Machine-learning estimates for known or invented materials (not calculations)

Task: estimate the ML-r²SCAN result for Eu2Gd4Be2FeO11 [C2].
Answer: slope of ln(magnetic moment) vs. ln(volume) 0.0